Estimates, from a fitted model

Columns: ML-estimated bandgap [eV]; ML-estimated Debye temperature [K]
As2SnS6, 2.1 210
Cs2Hg(SiS3)2, 3.1 160
CdH2SeS5, 2.6 210
Mg0.7Fe0.3CO3, 3.7 610
SiSe0.04Te0.96 (No. 62), 0.9 230
WZnCa2O6, 3.6 440
GaAs0.85Bi0.15, 0.60 300
Al0.32InGa2.68As4, 1.2 310
PrLiO2, 4.8 410
Ca0.1Cd1.9NF, 2.5 290
InLu3O6, 4.6 380
CuCd3Te2Br4, 2.1 140
PbRbAsSe4, 1.5 140
Zn0.71Cd0.29O, 2.7 360
ReSeO, 1.0 340
W2NaAlO8, 4.2 390
GaP0.93Sb0.07, 2.0 420
La0.7Nd0.3SbSe2O, 0.9 210
K3MoO4F, 4.7 270
Tl2ZnGeSe4, 1.5 160
Rb3Sb2Cl9, 2.8 170
HoY2RbS7, 2.3 270
Ba6CeI9O3, 3.2 140
NbTl6Se17, 1.3 140